Q: What does ML-r2SCAN+rVV10 give for non-crystalline Si–Ti–O–N (35.5 at.% Si, 4.8 at.% Ti, 17.3 at.% O and 42.3 at.% N) (remark: a learned potential made the glass)?
A: The ΔE_form is -1.62 eV/atom.

Q: What does ML-r2SCAN+rVV10 with HSE06 band edges give for the Cu3Al(100) [Pmmn]/K2Se3(110) [Cmc21] contact (remark: this method failed a lab check)?
A: The ΦBn is 0.74 eV.

Q: What does ML-r2SCAN+rVV10 give for Cs2LaTe6O3Br15 [P-31c, #163]?
A: The hole effective mass mp* is 3.15 m0.

Q: What does ML-r²SCAN give for a-ZrO2 with an AuCo overlayer, interfacial oxygen 4.5 nm⁻² (remark: a learned potential made the glass)?
A: The unrelaxed work of separation is 2.36 J/m2.

Q: What does ML-r2SCAN and r2SCAN+rVV10 give for Ba5Sn2P6 [Pbam]?
A: The εs is 17.4.

Q: What does ML-r2SCAN with HSE06 band edges give for VFe on Ge(111) (remark: this method failed a lab check)?
A: The ΦBn is 0.53 eV.

Task: estimate the ML-r2SCAN+rVV10 result for Hf3Mg2Ge7Se10 [P1] (remark: without LO-TO splitting).
Answer: highest optical phonon frequency at Γ 292 1/cm

Task: estimate the ML-r2SCAN+rVV10 result for non-crystalline Si–Al–O–N (26.2 at.% Si, 12.3 at.% Al, 43.1 at.% O and 18.5 at.% N) (remark: a learned potential made the glass).
Answer: ΔE_form -2.38 eV/atom

Q: What does ML-r²SCAN give for Y2ZrNb4Si5 [F-43m]?
A: The plasma energy is 1.82 eV.

Task: estimate the ML-r2SCAN with HSE06's shift result for amorphous Sb55Zn10Te35 (remark: a learned potential made the glass; this method failed a lab check).
Answer: estimated E_Tauc 0.38 eV

Q: What does an ML model of a dielectric-dependent hybrid with spin–orbit coupling give for the LaAlO3/CaHfO3 heterojunction, strained to Sr0.5Pb0.5HfO3 (001) (remark: this method failed a lab check)?
A: The conduction band offset (CaHfO3 relative to LaAlO3) is 1.01 eV.

Task: estimate the ML-HSE06 with spin–orbit coupling result for the Al0.25Ga0.75As0.6875P0.3125/AlAs heterojunction, strained to AlAs0.875Sb0.125 (001) (remark: this method failed a lab check).
Answer: valence band offset (Al0.25Ga0.75As0.6875P0.3125 relative to AlAs) 0.39 eV